Estimates, from a fitted model

Columns: ML-estimated thermal conductivity κ [W/(m K)]; ML-estimated bulk modulus [GPa]
Sc1.14Yb0.86Si2O7, 5.1, 158
KBeAs (P63/mmc), 10.8, 39.0
potassium calcium fluoride KCaF<sub>3</sub>, 4.44, 50
K2WCl6 (Fm-3m), 1.20, 16.8
MgTl2S2, 0.78, 27.3
RuP0.4As1.6, 13.0, 156
gadolinium lead iron oxide Gd<sub>2.9</sub>Pb<sub>0.1</sub>Fe<sub>5</sub>O<sub>12</sub>, 4.12, 156
strontium tin oxide Sr<sub>0.79</sub>Sn<sub>0.21</sub>O, 1.73, 84